ML-r²SCAN+U predicts that CaW2O6 (#12) has an average acoustic velocity of 2.93 km s⁻¹.